Rough figures, taken from calculations and perturbed at random

Calculations on a Ca–La defect pair (Ca$_{Hf}$–La$_{Hf}$) in m-HfO$_{2}$ with approximate HSE06 hybrid DFT (remark: the host may rearrange around Ca_Hf–La_Hf(0); the host may rearrange around Ca_Hf(0)) yield an association energy (energy cost of separating the pair) for neutral pair from neutral constituents of 0.79 eV. With approximate HSE06 hybrid DFT, we obtain for a carbon divacancy (V$_{C}$–V$_{C}$) in 4H-SiC in P6$_{3}$mc an association energy (energy cost of separating the pair) for V$_{C}^{•}$ + V$_{C}^{••}$ -> (V$_{C}$-V$_{C}$)$^{•••}$ of -0.27 eV. Calculations on a C–Cd defect pair (C$_{N}$–Cd$_{Ga}$) in GaN with approximate HSE06 hybrid DFT yield an association energy (energy cost of separating the pair) for C$_{N}^{×}$ + Cd$_{Ga}$′ -> (C$_{N}$-Cd$_{Ga}$)′ of 0.9 eV. With approximate HSE06 hybrid DFT, we obtain for B on Si's site next to a vacancy of O in HfSiO4 in I41/amd an association energy (energy cost of separating the pair) for B$_{Si}$′ + V$_{O}^{••}$ -> (B$_{Si}$-V$_{O}$)$^{•}$ of 2.77 eV. With approximate HSE06 hybrid DFT, we obtain for Ca on Al's site next to F on O's site in alpha-Al2O3 in R-3c an association energy (energy cost of separating the pair) for neutral pair from neutral constituents of 8.03 eV. With approximate HSE06 hybrid DFT, we obtain for a Mg–Si defect pair (Mg$_{Zr}$–Si$_{Zr}$) in monoclinic ZrO$_{2}$ in P2$_{1}$/c (remark: the host may rearrange around Mg_Zr–Si_Zr(0)) a trap level E$_{t}$ − E$_{v}$ (0/2−) of 1.75 eV. Calculations on an O–O defect pair (O$_{i}$–O$_{i}$) in monoclinic Ga$_{2}$O$_{3}$ with approximate HSE06 hybrid DFT yield an association energy (energy cost of separating the pair) for O$_{i}$′′ + O$_{i}^{×}$ -> (O$_{i}$-O$_{i}$)′′ of 1.19 eV. With approximate HSE06 hybrid DFT, we obtain for Zn on Ga's site next to Zn on Ga's site in InGaZnO4 in P2/m (an ordered alloy) an association energy (energy cost of separating the pair) for Zn$_{Ga}$′ + Zn$_{Ga}^{×}$ -> (Zn$_{Ga}$-Zn$_{Ga}$)′ of -0.08 eV.